Formula & Space group & System & Functional & Remark & Result \\
\hline
ML ZrNCl in contact with RhTe$_{2}$ & - & - & ML-r2SCAN+rVV10 & - & W$_{ad}$ (unrelaxed) 0.22 J/m2 \\
melt-quenched amorphous Ga$_{49}$Te$_{51}$ & - & - & ML-DFT-r2SCAN & a learned potential made the glass & total dielectric constant (electronic + ionic) 15.8 \\
(010)-oriented Ba$_{26}$Mg$_{12}$O$_{40}$Zr surface & Cm & - & ML-DFT-r2SCAN & - & ionisation energy 3.09 eV \\
Fm-3m SrCl2(111) on I41/a SrMoO4(001) & - & - & ML-r2SCAN+rVV10 with HSE06 band edges & - & barrier height for holes going from the film to the substrate 0.57 eV \\
BaGe$_{2}$Zn$_{2}$ & I4/mmm & neutral Zn monovacancy (V$_{Zn}$), Zn-rich & ML-DFT-r2SCAN & - & energy of formation 0.50 eV \\
(001)-oriented BiFSe$_{2}$Sr surface & P4/nmm & - & ML-r2SCAN+rVV10 & - & ionisation energy 5.47 eV \\
α-tantalum metal & - & Mn as a dilute alloying solute & ML-DFT-r2SCAN & - & solution energy referenced to the solute's elemental chemical potential 0.27 eV \\
ML PdS$_{2}$ in contact with Cu (111) & - & - & ML-r2SCAN+rVV10 & - & W$_{ad}$ (unrelaxed) 1.29 J/m2 \\